A fitted model's guesses for known or invented materials (not simulated directly)

tetragonal Sc2ZrPbB (P4/mmm) | ML-r2SCAN | plasma frequency: 2.95 eV
YPd3Al2 (P6/mmm) | ML-r2SCAN | plasma frequency: 5.36 eV
cubic MgPdZn4 (F-43m) | ML-r2SCAN | plasma frequency: 3.90 eV
tetragonal Zr3Ir5 (P4/mmm) | ML-r2SCAN | plasma frequency: 4.36 eV
tetragonal La4Mg6AgPd8Au (P-4m2) | ML-r2SCAN | plasma frequency: 3.90 eV
MgTa21Ti28Mn7Al3 (Im-3m) | ML-r2SCAN | plasma frequency: 2.80 eV
cubic VTe4 (Pm-3m) | ML-r2SCAN+rVV10 | plasma frequency: 3.98 eV
orthorhombic Ge3Y2 (Cmcm) | ML-r2SCAN, from the Fermi surface | average plasma frequency: 3.62 eV
YAgCa (P63/mmc) | ML-r2SCAN | plasma frequency: 3.31 eV
tetragonal SrIrSn5 (P4/mmm) | ML-r2SCAN, from the Fermi surface | average plasma frequency: 3.81 eV
cubic Ta3Ti15Sb12N7 (Pm-3m) | ML-r2SCAN | plasma frequency: 2.52 eV
orthorhombic LaThRu2 (Pmmn) | ML-r2SCAN | plasma frequency: 3.47 eV
orthorhombic AlRu3O6 (Cmmm) | ML-r2SCAN+U | plasma frequency: 2.06 eV
Sc8CO3N4 (R-3m) | ML-r2SCAN | plasma frequency: 4.80 eV
V2Cr2C3 (C2/m) | ML-r2SCAN | plasma frequency: 2.55 eV
L12 YbTl3 | ML-r2SCAN | plasma frequency: 6.11 eV
monoclinic Ba4Sr4Sn3 (C2/m) | ML-r2SCAN | plasma frequency: 0.86 eV
tetragonal Fe3CoPd12 (P4/mmm) | ML-r2SCAN | plasma frequency: 5.33 eV
Hf2MnNb3Pd16 (P-3m1) | ML-r2SCAN | plasma frequency: 2.79 eV
NbGa2Al (I-4m2) | ML-r2SCAN | plasma frequency: 1.79 eV
Ba2Pd3InGa4 (P-4m2) | ML-r2SCAN | plasma frequency: 4.15 eV
orthorhombic Sn3Ni2RuAs3 (Amm2) | ML-r2SCAN | plasma frequency: 3.27 eV
Ca4As3Si (P4/mmm) | ML-r2SCAN | plasma frequency: 3.03 eV
trigonal La2YS3 (P-3m1) | ML-r2SCAN | plasma frequency: 5.25 eV
hexagonal SrMn7O12 (P-6m2) | ML-r2SCAN+U | plasma frequency: 2.12 eV
tetragonal NaNiSeF2 (P4/mmm) | ML-r2SCAN | plasma frequency: 4.30 eV
orthorhombic Ta9Sn4Te10Pt2S6 (Cmmm) | ML-r2SCAN | plasma frequency: 1.75 eV
orthorhombic Ti4IrN2 (Cmcm) | ML-r2SCAN | plasma frequency: 3.24 eV
cubic ZrV2H4 (Fd-3m) | ML-r2SCAN | plasma frequency: 1.78 eV
tetragonal LaPd2GeSb (P4/nmm) | ML-r2SCAN+rVV10 | plasma frequency: 4.48 eV
orthorhombic Ca9Y3MoPd6 (Immm) | ML-r2SCAN | plasma frequency: 2.15 eV
tetragonal KAu4Ga6 (I4/mmm) | ML-r2SCAN, from the Fermi surface | average plasma frequency: 5.52 eV